Surrogate-model predictions

crystal	symmetry	case	method	remark	result
wurtzite GaN	P63mc	Cd on Ga's site next to interstitial Ni	ML-estimated HSE06	shallow levels aren't counted	transition level above valence band (+1/0) 1.36 eV
AlN	-	pair made of Ta at the Al position and Sn at the Al position	estimated HSE06	shallow levels aren't counted	transition level above valence band (+1/0) 3.84 eV
anatase TiO₂	-	pair made of Cl at an interstitial site and Sn at the Ti position	ML-HSE06	shallow levels aren't counted	transition level above valence band (0/-1) 3.23 eV
beta-SiC	-	pair made of F at an interstitial site and B at the Si position	estimated HSE06	shallow levels aren't counted	transition level above valence band (0/-2) 2.07 eV
β-Si₃N₄	P6₃/m	pair made of Zr at the Si position and Mg at the Si position	ML-HSE06	shallow levels aren't counted	transition level above valence band (+1/0) 0.16 eV
Ge	-	La-vacancy complex	ML-HSE06	shallow levels aren't counted	transition level above valence band (-1/-2) 0.51 eV
alpha-quartz SiO₂	P3₂21	pair made of F at an interstitial site and Cd at the Si position	ML-estimated HSE06	shallow levels aren't counted	transition level above valence band (+1/0) 0.7 eV
h-BN	P63/mmc	Sr on B's site next to interstitial Co	ML-estimated HSE06	shallow levels aren't counted	transition level above valence band (+3/+2) 0.1 eV
monoclinic HfO2	P21/c	interstitial F next to interstitial Fe	surrogate HSE06	shallow levels aren't counted	transition level above valence band (0/-1) 3.86 eV
ordered Hf₀.₅Zr₀.₅O₂	Pc	pair made of the O vacancy and P at the O position, ordered alloy	ML-predicted HSE06	shallow levels aren't counted	transition level above valence band (-1/-3) 5.24 eV
C	Fd-3m	Ga on C's site next to interstitial O	ML-estimated HSE06	shallow levels aren't counted	transition level above valence band (-1/-3) 4.82 eV
hexagonal La₂O₃	-	pair made of Ta at the La position and F at the O position	ML-estimated HSE06	shallow levels aren't counted	transition level above valence band (+1/-1) 4.82 eV